# Surrogate-model predictions (not simulated directly)

AgBr$_6$Cs$_2$N (space group Fm$\bar{3}$m) / ML-r²SCAN+rVV10 shifted to the HSE06 gap / absorption threshold for vertical transitions at α = 10 μm⁻¹: 1.9 eV
GeHK$_5$O$_5$ (space group C2/m) / ML-r²SCAN shifted to the HSE06 gap / absorption threshold for vertical transitions at α = 10 μm⁻¹: 5.9 eV
ordered Cs$_{0.5}$Rb$_{0.5}$Ga$_2$CuS$_4$ (space group I2$_1$2$_1$2$_1$) / ML-r²SCAN shifted to the HSE06 gap / absorption threshold for vertical transitions at α = 10 μm⁻¹: 3.9 eV
Cl$_6$MnPdTl (space group P1) / ML-r²SCAN+U+rVV10 shifted to the HSE06 gap / absorption threshold for vertical transitions at α = 10 μm⁻¹: 1.9 eV